Estimates, from a fitted model

# ML-estimated E_g [electron-volts]; ML-estimated Debye temperature Θ_D [kelvins]; ML-estimated room-temperature thermal conductivity [W/mK]
Rb3I2Br9: 1.97, 116, 0.40
Ge0.56Sn0.44Se: 0.95, 197, 0.9
Ba2SiS2O2: 4.51, 266, 1.4
Cs3Sn2Bi3S10: 1.70, 169, 0.52
SnIn2BaS6: 2.14, 229, 0.8
Sr2Ge0.98Ga0.02 (space group Pnma): 0.95, 222, 0.8
K2V2Sb2Se9: 1.04, 155, 0.68
Nd2BaSe4: 2.16, 219, 1.2